Machine-learning estimates, not calculations

{"compound": "Cmcm TiSi₂(021)/I4/mcm Nb₅Si₃(110) stack", "method": "estimated r2SCAN+rVV10", "interfacial work of separation [J/m2]": 3.76}
{"compound": "Pnnm CrB₄(100)/P2₁/c Co₂Al₉(001) stack", "method": "estimated r2SCAN+rVV10", "interfacial work of separation [J/m2]": 4.68}
{"compound": "P6/mmm SrPd₅(10-10)/R-3m RbSmSe₂(10-11) stack", "method": "estimated r2SCAN+rVV10", "remark": "this method failed a lab check: work of separation", "interfacial work of separation [J/m2]": 1.18}
{"compound": "Pm-3m NiAl(111)/Cmcm Y₃Ge₄(001) stack", "method": "estimated r2SCAN+rVV10", "interfacial work of separation [J/m2]": 2.71}
{"compound": "R-3m NaRhO₂(10-14)/Immm LiC(011) stack", "method": "estimated r2SCAN+rVV10", "interfacial work of separation [J/m2]": 1.61}
{"compound": "Fd-3m ZnAl2S4(100) on Fm-3m KCl(100)", "method": "estimated r2SCAN+rVV10", "interfacial work of separation [J/m2]": 0.21}
{"compound": "Im-3m Cr(110)/P4₂/mnm RuIn₃(101) stack", "method": "estimated r2SCAN+rVV10", "remark": "this method failed a lab check: work of separation", "interfacial work of separation [J/m2]": 2.81}
{"compound": "P4/mbm Mo₃B₂(100)/Pmn2₁ AgCu₂PS₄(010) stack", "method": "estimated r2SCAN+rVV10", "remark": "this method failed a lab check: work of separation", "interfacial work of separation [J/m2]": 3.09}
{"compound": "Fm-3m Rh(111) on P6/mmm La10Si8O3(10-10)", "method": "estimated r2SCAN+rVV10", "interfacial work of separation [J/m2]": 3.8}
{"compound": "Cmcm ScGe(111) on Fm-3m RbI(110)", "method": "estimated r2SCAN+rVV10", "remark": "this method failed a lab check: work of separation", "interfacial work of separation [J/m2]": 0.36}
{"compound": "Al(111)/wolframite-structured MgWO₄(−111) interface", "method": "estimated r2SCAN+rVV10", "remark": "this method failed a lab check: a work of adhesion's change between two substrates", "interfacial work of separation [J/m2]": 0.9}
{"compound": "Mo(110)/Mg-terminated aluminium diboride-structured MgB₂(0001) interface", "method": "estimated r2SCAN+rVV10", "remark": "this method has passed no lab check, and failed one on pairs that react", "interfacial work of separation [J/m2]": 3.13}
{"compound": "Pnma PdSi(011)/P6₃/m Nb₃Se₄(11-20) stack", "method": "estimated r2SCAN+rVV10", "interfacial work of separation [J/m2]": 1}
{"compound": "P3₂21 SiO₂(01-11)/P-3m1 BaMg₂Bi₂(0001) stack", "method": "estimated r2SCAN+rVV10", "interfacial work of separation [J/m2]": 1.76}
{"compound": "Fd-3m Ti2C(100) on P4/nmm SmSF(001)", "method": "estimated r2SCAN+rVV10", "remark": "this method failed a lab check: work of separation", "interfacial work of separation [J/m2]": 1.93}
{"compound": "TiN(001)/aluminium diboride-structured YB₂(10−11) interface", "method": "estimated r2SCAN+rVV10", "remark": "this method has passed no lab check, and failed one on pairs that react", "interfacial work of separation [J/m2]": 2.04}